Estimated by a model fitted to DFT

We ran ML-predicted HSE06 on a complex of Ag substituting for Si and a N atom occupying a Si site in silicon (remark: shallow levels aren't counted) and found that its E(+1/0) − E_VBM is 0.19 eV.
We ran ML-HSE06 on the Al_Ga-P_Ga pair in wurtzite GaN (remark: shallow levels aren't counted) and found that its +2/0 thermodynamic level (from VBM) is 2.95 eV.
We ran surrogate HSE06 on one Ga atom in place of a host Si atom next to Sn at a site normally held by C in 4H-SiC (remark: shallow levels aren't counted) and found that its E(+2/+1) − E_VBM is 0.03 eV.
When the first-neighbour pair formed by the P-on-Hf substitution and a single Sn atom replacing Hf in polar orthorhombic HfO2 is calculated with ML-estimated HSE06 (remark: shallow levels aren't counted), the transition level for +1/-1 relative to the VBM is 4.21 eV.
We ran ML-predicted HSE06 on an extra, interstitial Cu atom beside substitutional Al on the In sublattice in bixbyite In2O3 (remark: shallow levels aren't counted) and found that its transition level above valence band (+3/+2) is 0.23 eV.
We ran ML-estimated HSE06 on the nearest-neighbour configuration of the P_O substitutional defect and Zr at a site normally held by Sc in cubic Sc2O3 (Ia-3) (remark: shallow levels aren't counted) and found that its transition level above valence band (+6/+4) is 1.87 eV.
We ran estimated HSE06 on P occupying one O site as a nearest neighbour of a single La atom replacing Hf in Hf0.5Zr0.5O2 in hafnia's polar orthorhombic form, with Hf and Zr in alternate (001) planes (remark: shallow levels aren't counted) and found that its +6/+4 level relative to the VBM is 1.57 eV.
When a Mg_Al substitution paired with Mn on the Al site in wurtzite AlN is calculated with ML-estimated HSE06 (remark: shallow levels aren't counted), the (0/-1) level measured from the valence band maximum is 1.84 eV.
We ran ML-HSE06 on the Ga_Si substitutional defect as a nearest neighbour of the Ba-on-Si substitution in α-quartz SiO2 (remark: shallow levels aren't counted) and found that its +2/+1 thermodynamic level (from VBM) is 0.16 eV.
When a single C interstitial with C at a site normally held by O as its nearest neighbour in θ-Al2O3 (C2/m) is calculated with estimated HSE06 (remark: shallow levels aren't counted), the thermodynamic charge transition level (+4/+3) from the valence band is 0.98 eV.
When the Cu interstitial and the Li_i defect side by side in zinc-blende ZnS is calculated with estimated HSE06 (remark: shallow levels aren't counted), the +2/0 level, VBM-referenced is 2.32 eV.
We ran ML-estimated HSE06 on a nearest-neighbor pair of a La vacancy and Sn substituting for Al in rhombohedral LaAlO3 (R-3c) (remark: shallow levels aren't counted) and found that its E(+2/+1) − E_VBM is 0.22 eV.
When Ca at an In site beside substitutional As on the In sublattice in zinc-blende InP (F-43m) is calculated with surrogate HSE06 (remark: shallow levels aren't counted), the ε(+1/0) referenced to the valence band edge is 0.88 eV.
We ran estimated HSE06 on a single Cl interstitial paired with one La atom in place of a host Zr atom at nearest-neighbour distance in monoclinic ZrO2 (remark: shallow levels aren't counted) and found that its ε(+3/+2) above the valence band maximum is 0.09 eV.
We ran ML-HSE06 on Lu occupying one Hf site directly beside Re at a site normally held by Si in hafnon (HfSiO4) (remark: shallow levels aren't counted) and found that its E(+2/+1) − E_VBM is 2.54 eV.
We ran ML-estimated HSE06 on interstitial Li as a nearest neighbour of a single Cu interstitial in quartz-type GeO2 (remark: shallow levels aren't counted) and found that its (+2/0) level measured from the valence band maximum is 3.56 eV.
We ran estimated HSE06 on one Cu atom in an interstitial position in the first coordination shell of S substituting for O in hexagonal La2O3 (P-3m1) (remark: shallow levels aren't counted) and found that its transition level above valence band (+5/+4) is 1.08 eV.
We ran estimated HSE06 on As on O's site next to a vacancy of In in InGaZnO4 (P2/m) (an ordered alloy) (remark: shallow levels aren't counted) and found that its ε(+4/+2) − E_V is 1.3 eV.
We ran ML-estimated HSE06 on Nb on Ga's site next to Zr on In's site in CuAu-I ordered InGaAs2 (an ordered alloy) (remark: shallow levels aren't counted) and found that its energy of the +3/+1 transition above the valence band top is 0.05 eV.
When the 1NN complex of the Mo-on-Ga substitution with Cu at an interstitial site in β-Ga2O3 is calculated with ML-predicted HSE06 (remark: shallow levels aren't counted), the transition level above valence band (+4/+3) is 1.34 eV.
We ran ML-HSE06 on the nearest-neighbour configuration of Mg at a site normally held by C and interstitial Fe in C (Fd-3m) (remark: shallow levels aren't counted) and found that its (0/-1) level measured from the valence band maximum is 3.44 eV.
When one S atom in place of a host Si atom directly beside substitutional P on the Ge site in zinc-blende SiGe (an ordered alloy) is calculated with ML-estimated HSE06 (remark: shallow levels aren't counted), the transition level above valence band (+1/0) is 0.92 eV.
We ran ML-estimated HSE06 on nitrogen on the arsenic site paired with a rhenium atom occupying a gallium site in zinc-blende GaAs (remark: shallow levels aren't counted) and found that its transition level above valence band (0/-1) is 1.17 eV.
When a complex of substitutional aluminum on the germanium sublattice and oxygen replacing a germanium atom in diamond-cubic Ge is calculated with estimated HSE06 (remark: shallow levels aren't counted), the +1/0 level relative to the VBM is 0.34 eV.
We ran estimated HSE06 on a nearest-neighbor pair of a N atom occupying an O site and Ca in place of one Mg atom in periclase (MgO) (remark: shallow levels aren't counted) and found that its ε(0/-1) − E_V is 2.56 eV.
When the Be_Zn substitutional defect and one Mn atom in place of a host Zn atom on neighbouring sites in wurtzite ZnO (P63mc) is calculated with ML-estimated HSE06 (remark: shallow levels aren't counted), the +2/+1 level relative to the VBM is 0.27 eV.